Crystal & Method & Remark & Valence offset (film less substrate) [eV] \\
\hline
P63/mmc InGaO3(0001) on Fm-3m Ba2MgWO6(100), fit 3 & ML-r2SCAN+rVV10 with HSE06 band edges & - & -0.8 \\
monoclinic hafnium oxide (11-1)/indium antimonide (110) heterointerface & ML-r2SCAN+rVV10 with HSE06 band edges & - & -3.5 \\
thallium bromide (100)/RbLuO2(0001) heterointerface & ML-r2SCAN+rVV10 with HSE06 band edges & - & -1.0 \\
Fm-3m YN(100) on Fd-3m ZnGa2O4(111) & ML-r2SCAN+rVV10 with HSE06 band edges & - & 2.8 \\
tetragonal barium titanate (100)/cubic cesium lead bromide (100) heterointerface & ML-r2SCAN+rVV10 with HSE06 band edges & - & -2.8 \\
beryllium oxide (10-10)/cubic boron nitride (110) heterointerface & ML-r2SCAN+rVV10 with HSE06 band edges & - & -1.5 \\
rubidium chloride (110)/strontium sulfide (100) heterointerface & ML-r2SCAN+rVV10 with HSE06 band edges & - & -2.4 \\
rhombohedral lanthanum aluminate (01-12)/lithium fluoride (100) heterointerface, lattice match 2 & ML-r2SCAN+rVV10 with HSE06 band edges & - & 3.8 \\
GST124(0001)/magnesium aluminate (110) heterointerface & ML-r2SCAN+rVV10 with HSE06 band edges & - & 3.1 \\
Fm-3m PbSe(100) on P42/mnm SnO2(110) & ML-r2SCAN+rVV10 with HSE06 band edges & - & 3.3 \\
Sc4C3(100)/beryllium selenide (110) heterointerface & ML-r2SCAN+rVV10 with HSE06 band edges & - & 2.2 \\
Ag2BaSnS4(001)/barium stannate (110) heterointerface, lattice match 2 & ML-r2SCAN+rVV10 with HSE06 band edges & - & 2.8 \\
protactinium oxytribromide (10-1)/strontium orthotitanate (001) heterointerface & ML-r2SCAN+rVV10 with HSE06 band edges & - & -1.7 \\
Ho2O2Se(0001)/TbNiSb(100) heterointerface & ML-r2SCAN+rVV10 with HSE06 band edges & 4f levels left out & -1.7 \\
cadmium silicon arsenide (110)/NaRhO2(10-14) heterointerface, lattice match 3 & ML-r2SCAN+rVV10 with HSE06 band edges & - & 0.6 \\
cubic carbon(100)/LiAlGe(110) heterointerface, lattice match 2 & ML-r2SCAN+rVV10 with HSE06 band edges & - & -0.9 \\